Estimates, from a fitted model

Ni2Ge0.9Si0.1O4 / ML-estimated forbidden gap / 3.6 electronvolts
Na0.4Cs0.6MgP (P63/mmc, no. 194) / ML-estimated forbidden gap / 1.9 electronvolts
Zn0.8Cd0.2Sb2S4 / ML-estimated forbidden gap / 1.9 electronvolts
Ag1 Sc1 Te6 Zr2 / ML-estimated forbidden gap / 1.3 electronvolts
Br6 Cs3 Sm1 / ML-estimated forbidden gap / 6.2 electronvolts
SiNiSe4Ag2 / ML-estimated forbidden gap / 2.0 electronvolts
Cs1.84Tl0.16AgBiBr6 / ML-estimated forbidden gap / 2.2 electronvolts
HgAl1.99Ga0.01S4 / ML-estimated forbidden gap / 3.3 electronvolts
Ba2 Ir2 Mn1 O7 / ML-estimated forbidden gap / 0.63 electronvolts
I4 Pb1 / ML-estimated forbidden gap / 1.7 electronvolts
P21/c Cs2MoSeO6 / ML-estimated forbidden gap / 4.1 electronvolts
Gd1 Rb1 Se3 Zn1 / ML-estimated forbidden gap / 3.0 electronvolts
Na1 O4 P1 Pb1 / ML-estimated forbidden gap / 4.5 electronvolts
CuAl0.3Ga0.7Te2 / ML-estimated forbidden gap / 1.4 electronvolts
Si0.9Ge0.1O2 (I4/mcm, no. 140) / ML-estimated forbidden gap / 8.6 electronvolts
Ag2 Cd1 Se4 Sn1 / ML-estimated forbidden gap / 1.1 electronvolts